Estimates for ideal, clean interfaces

crystal; theory; work of separation [J/m²]
cubic Ag(100) with a hexagonal PtSn(10-10) overlayer; ML-r²SCAN+rVV10; 1.64
TaN(10-10) [P-6m2] with a cubic PrH2(111) overlayer; ML-r²SCAN+rVV10; 2.19